Surrogate-model predictions

Task: estimate the ML-HSE06 result for the lithium–lutetium complex (Li$_{\mathrm{Hf}}$–Lu$_{\mathrm{Hf}}$) in monoclinic hafnium(IV) oxide (remark: shallow levels aren't counted).
Answer: transition level ε(1+/0) measured from the VBM 0.51 eV